Estimated by a model fitted to DFT

[estimated HSE06] HfO2 in Pca21, Re on Hf's site next to Sr on Hf's site (remark: shallow levels aren't counted): (2+/+) defect level below the bottom of the conduction band = 5.53 eV
[ML-predicted HSE06] AlN (aluminium nitride), defect pair of a substitutional Ca impurity at the Al site and a substitutional Cl impurity at the N site (remark: shallow levels aren't counted): (2+/+) defect level below the bottom of the conduction band = 5.39 eV
[ML-predicted HSE06] β-gallia in C2/m, monoclinic, defect pair of a substitutional La impurity at the Ga site and a substitutional Na impurity at the Ga site (remark: shallow levels aren't counted): (+/0) defect level below the bottom of the conduction band = 3.47 eV
[estimated HSE06] zinc-blende GaAs in F-43m, Ge on Ga's site next to interstitial Ga (remark: shallow levels aren't counted): (2+/0) defect level below the bottom of the conduction band = 0.19 eV
[ML-HSE06] h-boron nitride in P63/mmc, hexagonal, defect pair of a B-site vacancy and an interstitial Cl atom (remark: shallow levels aren't counted): (+/0) defect level below the bottom of the conduction band = 4.98 eV